Estimated by a model fitted to DFT

A15 Cr3Si(100) deposited on cubic PbSe(100) was studied in ML-r2SCAN+rVV10 (remark: this method failed a lab check: work of separation), where its interface separation energy equals 2.3 J/m^2.

rock-salt LuN(100) deposited on cubic SrTiO3(110) was studied in ML-r2SCAN+rVV10, where its interface separation energy equals 1.3 J/m^2.

Within ML-r2SCAN+rVV10, tetragonal AlGaAs2(100) [zincblende (110)] deposited on tetragonal TlAlF4(001) is found to have an interface separation energy of 0.2 J/m^2.

Cmcm YGe(111) on Cmcm TiSi2(010) was studied in ML-r2SCAN+rVV10, where its interface separation energy equals 2.6 J/m^2.

monoclinic Sr2B2O5(101) deposited on rosiaite-type PbSb2O6(10-11) was studied in ML-r2SCAN+rVV10, where its interface separation energy equals 1 J/m^2.

rock-salt InTe(100) deposited on fcc Pt(111) was studied in ML-r2SCAN+rVV10, where its interface separation energy equals 2.1 J/m^2.

Within ML-r2SCAN+rVV10, hexagonal BaAg5(10-10) deposited on cubic CsF(100) (remark: this method failed a lab check: work of separation) is found to have an interface separation energy of 0.4 J/m^2.

Ta(110) on Mg-ended MgB2(0001) (aluminium diboride structure) was studied in ML-r2SCAN+rVV10 (remark: this method has passed no lab check, and failed one on pairs that react), where its work of interfacial separation per unit area equals 3.1 J/m^2.

Within ML-r2SCAN+rVV10, cubic FeNi3(110) deposited on chalcopyrite AgAlTe2(110) (remark: this method failed a lab check: work of separation) is found to have an interface separation energy of 2.2 J/m^2.

fcc Au(110) deposited on cubic LuRh2(110) was studied in ML-r2SCAN+rVV10, where its interface separation energy equals 3.6 J/m^2.

Within ML-r2SCAN+rVV10, Cr(110) on LaOCl(001) (matlockite structure) (remark: this method failed a lab check: a work of adhesion's change between two substrates) is found to have a work of interfacial separation per unit area of 0.7 J/m^2.

orthorhombic CuTe(001) deposited on orthorhombic Ca3VN3(001) was studied in ML-r2SCAN+rVV10 (remark: this method failed a lab check: work of separation), where its interface separation energy equals 1 J/m^2.

half-Heusler NdPdBi(110) deposited on hexagonal WSe2(0001) was studied in ML-r2SCAN+rVV10, where its interface separation energy equals 0.5 J/m^2.

Within ML-r2SCAN+rVV10, MoSi2-type OsAl2(110) deposited on orthorhombic La4O4Se3(100) is found to have an interface separation energy of 1 J/m^2.

Within ML-r2SCAN+rVV10, orthorhombic CsO(011) deposited on tetragonal SrMoO4(101) is found to have an interface separation energy of 0.5 J/m^2.

Within ML-r2SCAN+rVV10, L21 Co2FeAl(111) deposited on hcp Er(10-10) is found to have an interface separation energy of 4 J/m^2.

Within ML-r2SCAN+rVV10, the Co(0001)/Ta2B(101) interface (remark: this method has passed no lab check, and failed one on pairs that react) is found to have a work of interfacial separation per unit area of 4.5 J/m^2.

Within ML-r2SCAN+rVV10, cubic LaNi2(110) deposited on cubic LaZn(100) is found to have an interface separation energy of 2.6 J/m^2.

Within ML-r2SCAN+rVV10, rhombohedral HgIn(01-12) deposited on cubic Ni3Ge(110) is found to have an interface separation energy of 3.3 J/m^2.

hexagonal Cd(0001) deposited on hexagonal SrAg5(0001) was studied in ML-r2SCAN+rVV10, where its interface separation energy equals 1.7 J/m^2.

B2 YAg(110) deposited on orthorhombic BaMgF4(010) was studied in ML-r2SCAN+rVV10 (remark: this method failed a lab check: work of separation), where its interface separation energy equals 0.7 J/m^2.

Cmcm NiB(110) on Fm-3m ScSb(100) was studied in ML-r2SCAN+rVV10, where its interface separation energy equals 2.2 J/m^2.

tetragonal CuAu(001) deposited on AuCu3-type TmIn3(100) was studied in ML-r2SCAN+rVV10, where its interface separation energy equals 2.8 J/m^2.

Within ML-r2SCAN+rVV10, P63/mmc TlInS2(0001) on P-6m2 GaSe(0001) is found to have an interface separation energy of 0.2 J/m^2.

Within ML-r2SCAN+rVV10, tetragonal CuAl2(211) deposited on fcc Pb(110) is found to have an interface separation energy of 1.3 J/m^2.

Within ML-r2SCAN+rVV10, B2 TbMg(100) deposited on fcc Al(110) is found to have an interface separation energy of 2.5 J/m^2.

Within ML-r2SCAN+rVV10, L10 MnPt(001) deposited on tetragonal BaO2(001) (remark: this method failed a lab check: work of separation) is found to have an interface separation energy of 3.1 J/m^2.

cubic SrHg(100) deposited on hcp Os(0001) was studied in ML-r2SCAN+rVV10, where its interface separation energy equals 2.5 J/m^2.

Within ML-r2SCAN+rVV10, orthorhombic Nb2C(100) deposited on orthorhombic Ti9Se2(010) is found to have an interface separation energy of 3.2 J/m^2.

Within ML-r2SCAN+rVV10, fcc Cu(111) deposited on rhombohedral Ti2O3(0001) is found to have an interface separation energy of 2.1 J/m^2.

Within ML-r2SCAN+rVV10, hexagonal Ru(10-10) deposited on tetragonal RbN3(101) (remark: this method failed a lab check: work of separation) is found to have an interface separation energy of 0.8 J/m^2.

Within ML-r2SCAN+rVV10, cubic SrMg(110) deposited on cubic Sc3InN(100) is found to have an interface separation energy of 1.4 J/m^2.